| Compound | Space group | Functional | Elastic constant (C12) [GPa] |
|---|---|---|---|
| Hf4Ir3Pd | Pm | ML-r2SCAN meta-GGA | 170 |
| MgBON | #29 | ML-r2SCAN meta-GGA | 121 |
| Ta3Se4 | #176 | ML-r2SCAN meta-GGA | 46 |
| C10H12Br2CuN4O2 | P-1 | ML-r2SCAN+rVV10 | 11 |
| Mg3TaGeMo5Rh4 | #139 | ML-r2SCAN meta-GGA | 118 |
| Ti2Mn11Ge10Pd12Pt | #8 | ML-r2SCAN meta-GGA | 101 |
| BaTa3Rh4 | #47 | ML-r2SCAN meta-GGA | 114 |
| La3Ga2O10 | #12 | ML-r2SCAN+U | 101 |
| Hf2Zr2Ti2V3Fe3 | #123 | ML-r2SCAN meta-GGA | 64 |
| Zr7B3 | #11 | ML-r2SCAN meta-GGA | 75 |
| Ta4AlSiW2N | #166 | ML-r2SCAN meta-GGA | 173 |
| Cr3CoP4 | Pm | ML-r2SCAN meta-GGA | 50 |
| SrCu4Sn2 | I4/mcm | ML-r2SCAN meta-GGA | 53 |
| Zr3TiOs3Si2 | P-62m | ML-r2SCAN meta-GGA | 140 |
| YNbTe2 | #187 | ML-r2SCAN+rVV10 | 58 |
| LuMnInCo4 | #59 | ML-r2SCAN meta-GGA | 85 |